# Machine-learning estimates for real and hypothetical materials

Al9Sr2Ba in R-3m by ML-r²SCAN -> color coordinate L* 84.5
Tl2Sc5Y5S8 in I4mm by ML-r²SCAN+rVV10 -> color coordinate L* 70.1
In2Sr3K3O2 in Cmcm by ML-r²SCAN -> color coordinate L* 67.5
MnLuC2 in P21/c by ML-r²SCAN -> color coordinate L* 72.5
AuNi8Sc3 in R3m by ML-r²SCAN -> color coordinate L* 82.2
AuMo4Nb5 in P4/mmm by ML-r²SCAN -> color coordinate L* 81.5
Li3Hf3Cu2SiPd3 in P4/mmm by ML-r²SCAN -> color coordinate L* 73.8
Co3VNb2 in P63/mmc by ML-r²SCAN -> color coordinate L* 82.8
InNb9Sc2 in P4/mmm by ML-r²SCAN -> color coordinate L* 80.8
AlIr5Nb4 in P4/mmm by ML-r²SCAN -> color coordinate L* 79.4
Pt4HgHf2La2 in Pmmn by ML-r²SCAN -> color coordinate L* 75.4
DyCu3Sc in P4mm by ML-r²SCAN -> color coordinate L* 76.7
Ga2Hf3Sb4 in C2/m by ML-r²SCAN -> color coordinate L* 77.2
Nb2Ti6B in P-3m1 by ML-r²SCAN -> color coordinate L* 78.7
MgSc4S5 in I4/m by ML-r²SCAN -> color coordinate L* 76.9
In3Pt2IrMg3 in P-62m by ML-r²SCAN -> color coordinate L* 82.9